Output of a DFT surrogate for real and hypothetical materials

melt-quenched amorphous GaZnSe (atomic ratio Ga:Zn:Se = 26:24:50) by ML-r2SCAN+rVV10 (remark: a learned potential made the glass) => formation energy -0.7 eV/atom
amorphous Zn45Si28P27 oxide by ML-r2SCAN+rVV10 (remark: a learned potential made the glass) => formation energy -2.3 eV/atom
amorphous Nb49Sc40Hf11 oxide by ML-r2SCAN+rVV10 (remark: a learned potential made the glass) => formation energy -3.3 eV/atom
amorphous Co37Fe49B14 by ML-r²SCAN (remark: a learned potential made the glass) => formation energy 0.0 eV/atom
melt-quenched amorphous Ta–Bi–Si–Y–O (14.6 at.% Ta, 10.3 at.% Bi, 4.3 at.% Si, 4 at.% Y and 66.7 at.% O) by ML-r2SCAN+rVV10 (remark: a learned potential made the glass) => formation energy -2.7 eV/atom
melt-quenched amorphous GaSeS (atomic ratio Ga:Se:S = 4:69:27) by ML-r2SCAN+rVV10 (remark: a learned potential made the glass) => formation energy 0.0 eV/atom
melt-quenched amorphous Si–Al–O–N (33.4 at.% Si, 7.3 at.% Al, 22.5 at.% O and 36.8 at.% N) by ML-r2SCAN+rVV10 (remark: a learned potential made the glass) => formation energy -1.7 eV/atom
melt-quenched amorphous NiCoB (atomic ratio Ni:Co:B = 42:18:40) by ML-r²SCAN (remark: a learned potential made the glass) => formation energy -0.1 eV/atom